{"formula": "HoFeB", "sg": "P4/nmm", "xc": "ML-r²SCAN, from the Fermi surface", "average unscreened plasma frequency [eV]": 2.48}
{"formula": "amorphous SiO₂/HfO₂ interface modified by an oxide layer of 75 at.% V and 25 at.% Sc on a cation basis", "xc": "ML-r2SCAN", "remark": "a learned potential made the glass; this method failed a lab check; the HfO2 is largely crystalline", "shift in threshold voltage [V]": -0.181}
{"formula": "monoclinic Fe₂GeSi", "sg": "P2₁", "case": "(100) surface", "xc": "ML-r2SCAN", "E_vac − EF [eV]": 4.53}
{"formula": "monoclinic Cr₂Ga₂Ge", "sg": "C2/m", "xc": "ML-r2SCAN", "G [GPa]": 52}
{"formula": "Y₀.₆₈Ge₀.₁₄Zr₀.₀₉Hf₀.₀₉O₁.₁₁N₀.₃₇ glass", "xc": "ML-r²SCAN with HSE06's shift", "remark": "a learned potential made the glass; this method failed a lab check", "estimated band gap energy by the Tauc method [eV]": 3.71}
{"formula": "Au(111)/O-terminated PdCoO₂(0001) stack", "xc": "ML-r²SCAN+rVV10", "remark": "this method failed a lab check", "ideal work of separation (W_sep) [J/m2]": 1.93}
{"formula": "YGa₆ contact on GaN(0001̄)", "xc": "ML-r2SCAN", "interfacial energy per unit area (γ_int) [J/m2]": 0.96}
{"formula": "triclinic AgVWO₆", "sg": "P1̄", "case": "v_O defect", "xc": "ML-DD-RSH-CAM", "remark": "further charges may be stable", "transition level ε(+/0) measured from the VBM [eV]": 2.80}
{"formula": "monolayer α-In2Se3 (tetrahedral In down) on Sb(01-12)", "xc": "ML-r²SCAN+rVV10", "ideal work of separation (unrelaxed) [J/m2]": 0.28}
{"formula": "ScIr contact on SiGe(110)", "xc": "ML-r²SCAN with HSE06 band edges", "remark": "this method failed a lab check", "barrier height ΦBn [eV]": 0.50}
{"formula": "Te₈₀Sb₁₆Ge₄ glass", "xc": "ML-r²SCAN with HSE06's shift", "remark": "a learned potential made the glass; this method failed a lab check", "estimated band gap energy by the Tauc method [eV]": 0.49}
{"formula": "trigonal Ta₂C(011̄1) on orthorhombic LaScO₃(111)", "xc": "ML-r²SCAN+rVV10 with HSE06 band edges", "remark": "this method failed a lab check", "barrier height ΦBn [eV]": 1.94}